# Surrogate-model predictions for real and hypothetical materials

With ML-r²SCAN+rVV10 with HSE06 band edges, we obtain for a D03 LaMg3(100) contact to rhombohedral SrZrN2(10-14), coincidence cell 2 (remark: this method failed a lab check) an n-type barrier height of -0.3 eV.
With ML-r²SCAN+rVV10, we obtain for amorphous lanthanum barium oxynitride (Ba/(La+Ba) = 0.43, N/(N+O) = 0.31) (remark: a learned potential made the glass) a Young's modulus E of 48 GPa.